Estimated by a model fitted to DFT

Formula & Functional & Remark & W$_{sep}$ [J m-2] \\
\hline
lithium peroxide (10$\bar{1}$0) [P6$_{3}$/mmc] covered by Ag$_{2}$ZnSiS$_{4}$ (010) [Pc] & ML-predicted r2SCAN+rVV10 & - & 0.29 \\
barium zirconate (100) [Pm$\bar{3}$m] covered by potassium telluride (111) [Fm$\bar{3}$m] & ML-predicted r2SCAN+rVV10 & - & 0.51 \\
lutetium niobate (110) [C2/c] covered by MgAu (110) [Pm$\bar{3}$m] & ML-predicted r2SCAN+rVV10 & this method failed a lab check: work of separation & 1.39 \\
germanium (100) [Fd$\bar{3}$m] covered by NbRh$_{3}$ (111) [Pm$\bar{3}$m] & ML-predicted r2SCAN+rVV10 & this method failed a lab check: work of separation & 3.04 \\
Pm-3m NbRh3(111) on I4/mmm WSi2(110) & ML-predicted r2SCAN+rVV10 & - & 5.02 \\
strontium sulfide (100) [Fm$\bar{3}$m] covered by yttrium disilicide (001) [I4$_{1}$/amd] & ML-predicted r2SCAN+rVV10 & this method failed a lab check: work of separation & 0.57 \\
I41/a HfGeO4(001) on F-43m InSb(100) & ML-predicted r2SCAN+rVV10 & - & 0.38 \\
Pnma NiGe(101) on Pnma CaTiO3(100) & ML-predicted r2SCAN+rVV10 & this method failed a lab check: work of separation & 1.11 \\
strontium titanate (100) [Pm$\bar{3}$m] covered by SrTiN$_{2}$ (001) [P4/nmm] & ML-predicted r2SCAN+rVV10 & - & 3.23 \\
LaGa$_{2}$ (10$\bar{1}$2) [P6/mmm] covered by aluminum (110) [Fm$\bar{3}$m] & ML-predicted r2SCAN+rVV10 & - & 2 \\
Fm-3m TaC(100) on P-3m1 Ni2In3(01-11) & ML-predicted r2SCAN+rVV10 & - & 2.1 \\
ZrRu (111) [Pm$\bar{3}$m] covered by PtIn$_{2}$ (111) [Fm$\bar{3}$m] & ML-predicted r2SCAN+rVV10 & - & 4.15 \\
lithium sulfide (110) [Fm$\bar{3}$m] covered by neodymium scandate (001) [Pnma] & ML-predicted r2SCAN+rVV10 & - & 1.27 \\
NbRuSb (100) [F$\bar{4}$3m] covered by CuAl (001) [C2/m] & ML-predicted r2SCAN+rVV10 & this method failed a lab check: work of separation & 2.73 \\
tin(IV) fluoride (001) [I4/mmm] covered by palladium(II) selenide (001) [P4$_{2}$/mbc] & ML-predicted r2SCAN+rVV10 & - & 0.31 \\
sodium magnesium fluoride (001) [Pnma] covered by TbHg (100) [Pm$\bar{3}$m] & ML-predicted r2SCAN+rVV10 & this method failed a lab check: work of separation & 0.87 \\
P213 RhSi(110) on P-6m2 GaSe(0001) & ML-predicted r2SCAN+rVV10 & this method failed a lab check: work of separation & 0.32 \\
NdZn (100) [Pm$\bar{3}$m] covered by tetrapalladium sulfide (110) [P$\bar{4}$2$_{1}$c] & ML-predicted r2SCAN+rVV10 & - & 3.8 \\
P4/mmm BaNb4O6(001) on R3m GeTe(11-20) & ML-predicted r2SCAN+rVV10 & this method failed a lab check: work of separation & 0.87 \\
silver (111) [Fm$\bar{3}$m] covered by copper (110) [Fm$\bar{3}$m] & ML-predicted r2SCAN+rVV10 & - & 2.68 \\
P42/mnm GeO2(110) on P-3m1 MgI2(0001) & ML-predicted r2SCAN+rVV10 & - & 0.23 \\
barium tritelluride (001) [P$\bar{4}$2$_{1}$m] covered by magnesium selenide (100) [Fm$\bar{3}$m] & ML-predicted r2SCAN+rVV10 & - & 0.28 \\
P21/m HfTe3(001) on Fm-3m Al(100) & ML-predicted r2SCAN+rVV10 & - & 0.63 \\
Fm-3m Rh2P(111) on Cmcm BaZnOS(110) & ML-predicted r2SCAN+rVV10 & this method failed a lab check: work of separation & 1.31 \\
gallium antimonide (110) [F$\bar{4}$3m] covered by IrGe (011) [Pnma] & ML-predicted r2SCAN+rVV10 & this method failed a lab check: work of separation & 1.48 \\
manganese(II) fluoride (100) [P4$_{2}$/mnm] covered by nickel monoboride (110) [Cmcm] & ML-predicted r2SCAN+rVV10 & this method failed a lab check: work of separation & 0.7 \\
I4/mmm Pt2Si(112) on P4/nmm PrOCl(001) & ML-predicted r2SCAN+rVV10 & this method failed a lab check: work of separation & 0.45 \\
CoPt (100) [P4/mmm] covered by lanthanum monoselenide (100) [Fm$\bar{3}$m] & ML-predicted r2SCAN+rVV10 & - & 2.68 \\
indium nitride (0001)A [P6$_{3}$mc] covered by CaO$_{2}$H$_{2}$ (0001) [P$\bar{3}$m1] & ML-predicted r2SCAN+rVV10 & - & 0.59 \\
Cr$_{3}$C (010) [Pnma] covered by titanium (0001) [P6$_{3}$/mmc] & ML-predicted r2SCAN+rVV10 & - & 5.69 \\
Pnma TiSi(210) on Cmcm TaB(010) & ML-predicted r2SCAN+rVV10 & - & 4.2 \\
P63/mmc Zn(0001) on Pm-3m SrMg(111) & ML-predicted r2SCAN+rVV10 & - & 1.49 \\